Crystal, Space group, Case, Functional, Remark, Result
non-crystalline Ge0.17As0.31Te0.52, -, -, ML-r²SCAN, a learned potential made the glass, static k value 21.5
monoclinic Na2Sn2Se3, C2/c, at 300 K, ML-r2SCAN+rVV10, -, κ_lat without phonon-isotope scattering 0.75 W/(m K)
LiGaTi2S6, Fdd2, -, ML-GGA-PBEsol, -, static dielectric constant ε0 42.4
Zr3Si2 on 4H-SiC(0001), -, -, ML-r2SCAN with HSE06 band edges, this method failed a lab check, n-type SBH 0.97 eV
RbSn2(PO4)3, R-3, "Sr on Rb's site, in the growth that favours it most", ML-r2SCAN with HSE06 band edges, further charges may be stable, midgap formation energy -0.08 eV
rhombohedral Mg4ScNb3N8, R-3m, -, ML-HSE, -, predicted band gap Eg 0.00 eV
CoGa on Ge(001), -, -, ML-r2SCAN with HSE06 band edges, this method failed a lab check, n-type SBH 0.57 eV
trigonal SrMg2AsP, P3m1, -, ML-r²SCAN, -, high-frequency dielectric constant 7.17
monolayer ZrSe2 on VSe2, -, -, ML-r2SCAN+rVV10, -, unrelaxed work of adhesion 0.27 J/m^2
non-crystalline In0.11Ge0.5Te0.39, -, -, ML-r2SCAN+rVV10, a learned potential made the glass, tensile modulus 39.1 GPa
triclinic ordered Cs1.5Rb1.5LiAg2Te2O, P1, -, ML-r2SCANh, -, E_form -1.04 eV/atom
triclinic Cs6KIn2Ga2SbAs3, P-1, -, ML-r2SCAN+rVV10, -, "directionally averaged lattice thermal conductivity κl at 300 K for a monoisotopic composition (Peierls–Boltzmann equation, r2SCAN) 0.291 W/(m K)"
Cu2I3Cl, Pm, -, ML-HSE, -, predicted band gap Eg 0.20 eV
a-Zr0.44Nb0.32Cr0.24, -, -, ML-r²SCAN, a learned potential made the glass; the modulus is about 15% above a fully relaxed glass's, tensile modulus 74 GPa
Y3Co2Mg4, P63/mmc, -, ML-r²SCAN, -, bulk modulus B0 50.4 GPa
monoclinic Ca2InReO6, P2_1/c, -, ML-r²SCAN, without LO-TO splitting, highest-frequency Γ mode without LO–TO splitting 757 1/cm
rhombohedral Mg2Zr7Al7Pt5, R-3m, -, ML-r²SCAN, -, predicted band gap Eg 0.00 eV
LaRh3 in contact with 3C-SiC(110), -, -, ML-r2SCAN with HSE06 band edges, this method failed a lab check, n-type SBH 0.66 eV
single-layer WSi2N4 supported on ZrTe2, -, -, ML-r2SCAN+rVV10, -, unrelaxed work of adhesion 0.27 J/m^2
hexagonal NiAl6Ge2, P-62m, "one aluminum and one germanium atom with their lattice sites swapped, charge: 0", ML-r²SCAN, -, E_f (close antisite pair) 0.80 eV
rhombohedral MgRuSc2O6, R-3, -, ML-r2SCAN+U, -, shear modulus 75 GPa
triclinic RbZrTlCrO6, P-1, -, ML-r²SCAN, -, E_form -2.28 eV/atom
RaCaSn(PO4)2, P21/m, -, ML-r²SCAN, -, electron band mass 1.84 m_0
orthorhombic SrCaMgAs2, Cmc2_1, at 300 K, ML-r2SCAN+rVV10, -, κ_lat without phonon-isotope scattering 2.93 W/(m K)
GaSb/In0.375Al0.625As0.25P0.75 interface on Si0.75Ge0.25(001), -, -, ML-HSE06 with spin–orbit coupling, this method failed a lab check, conduction band lineup (second layer measured from the first layer) -0.07 eV
trigonal SrTi(GeO4)2, P-3, -, ML-r²SCAN, -, electron band mass 4.8 m_0
tetragonal CrNiInO4(110) surface, P4_122, -, ML-r2SCAN+U, -, valence band maximum below the vacuum level 4.98 eV
rhombohedral LiLaSe2, R-3m, -, ML-r2SCAN and r2SCAN+rVV10, -, static dielectric constant ε0 21.2
BaAg2(011) [Imma] with a MoP(10-11) [P-6m2] overlayer, -, -, ML-r2SCAN+rVV10, this method failed a lab check, W_sep 1.75 J/m^2
W5Si3(100) [I4/mcm] contact to BPO4(100) [I-4], -, -, ML-r2SCAN+rVV10 with HSE06 band edges, this method failed a lab check, n-type SBH 2.64 eV
"P-4m2 AlInP2(100) [zincblende (110)] on I-42d CuGaS2(103), fit 3", -, -, ML-r2SCAN+rVV10, this method failed a lab check, W_sep 1.45 J/m^2
monoclinic Na2Cr2USe6, C2/m, -, ML-r2SCANh, -, high-frequency dielectric constant 6.65